Estimates for ideal, clean interfaces

Fd-3m TiW(110) [bcc (110)] on Pm-3m TlCl(110) was studied in surrogate r²SCAN+rVV10 (remark: this method failed a lab check: work of separation), where its interfacial work of separation equals 1.33 J/m^2.

hexagonal Co(0001)/tetragonal CaZnF4(001) was studied in surrogate r²SCAN+rVV10 (remark: this method failed a lab check: work of separation), where its interfacial work of separation equals 0.59 J/m^2.

Within surrogate r²SCAN+rVV10, tetragonal NbAs(103)/tetragonal Bi2O2Se(103) (remark: this method failed a lab check: work of separation) is found to have an interfacial work of separation of 1.06 J/m^2.

Within surrogate r²SCAN+rVV10, cubic Pt(111)/trigonal GaPO4(10-12) (remark: this method failed a lab check: work of separation) is found to have an interfacial work of separation of 1.49 J/m^2.

cubic Fe(111)/cubic PbTe(111) was studied in surrogate r²SCAN+rVV10 (remark: this method failed a lab check: work of separation), where its interfacial work of separation equals 1.82 J/m^2.

Within surrogate r²SCAN+rVV10, monoclinic Al2O3(100)/tetragonal ZnGeP2(101) is found to have an interfacial work of separation of 0.35 J/m^2.

tetragonal NbAs(001)/tetragonal Nb3Si(100) was studied in surrogate r²SCAN+rVV10, where its interfacial work of separation equals 4.36 J/m^2.

Within surrogate r²SCAN+rVV10, cubic FeRh(100)/tetragonal NbP(001) is found to have an interfacial work of separation of 4.48 J/m^2.

Within surrogate r²SCAN+rVV10, a film of Ce(001) on TaN(110) (rock salt type) (remark: this method has passed no lab check, and failed one on pairs that react) is found to have an interfacial work of separation of 3.75 J/m^2.

Within surrogate r²SCAN+rVV10, cubic Ti3InN(100)/cubic NiO(100) (remark: this method failed a lab check: work of separation) is found to have an interfacial work of separation of 3.32 J/m^2.

a film of Cu3Au(111) on δ-MoN-structured MoN(10−11) was studied in surrogate r²SCAN+rVV10 (remark: this method has passed no lab check, and failed one on pairs that react), where its interfacial work of separation equals 2.76 J/m^2.

cubic Co2MnGa(110)/cubic Mg2GeO4(110) was studied in surrogate r²SCAN+rVV10 (remark: this method failed a lab check: work of separation), where its interfacial work of separation equals 2.12 J/m^2.

hexagonal Zr5Si3(0001)/orthorhombic PtSi(101) was studied in surrogate r²SCAN+rVV10, where its interfacial work of separation equals 3.62 J/m^2.

cubic Pt(111)/orthorhombic Cu2CdGeS4(010) was studied in surrogate r²SCAN+rVV10 (remark: this method failed a lab check: work of separation), where its interfacial work of separation equals 1.55 J/m^2.

Within surrogate r²SCAN+rVV10, cubic YbHg(110)/tetragonal InGaSb2(100) [zincblende (110)] (remark: this method failed a lab check: work of separation) is found to have an interfacial work of separation of 1.51 J/m^2.

Within surrogate r²SCAN+rVV10, hexagonal Pt2B(0001)/monoclinic Ni3Sn4(100) is found to have an interfacial work of separation of 3.37 J/m^2.

Within surrogate r²SCAN+rVV10, rhombohedral MoB2(10-14)/trigonal CaZn2P2(10-11) (remark: this method failed a lab check: work of separation) is found to have an interfacial work of separation of 1.49 J/m^2.

a film of RuAl(110) on delafossite-structured PdCoO2(01−11) was studied in surrogate r²SCAN+rVV10 (remark: this method has passed no lab check, and failed one on pairs that react), where its interfacial work of separation equals 2.95 J/m^2.

P63/mmc Ta2AlC(0001) on P4/mmm MnPt(001) was studied in surrogate r²SCAN+rVV10, where its interfacial work of separation equals 4.65 J/m^2.

Within surrogate r²SCAN+rVV10, hexagonal TaSi2(0001)/cubic LaRu2(111) is found to have an interfacial work of separation of 3.17 J/m^2.

Within surrogate r²SCAN+rVV10, orthorhombic WP2(010)/hexagonal YCo5(10-10) is found to have an interfacial work of separation of 3.56 J/m^2.

Within surrogate r²SCAN+rVV10, hexagonal LaCu2(10-10)/cubic GaAs(110) (remark: this method failed a lab check: work of separation) is found to have an interfacial work of separation of 1.9 J/m^2.

monoclinic InNbO4(010)/hexagonal BeO(0001)A was studied in surrogate r²SCAN+rVV10, where its interfacial work of separation equals 1.34 J/m^2.

cubic Ge(100)/cubic TiCoSb(110) was studied in surrogate r²SCAN+rVV10, where its interfacial work of separation equals 2.45 J/m^2.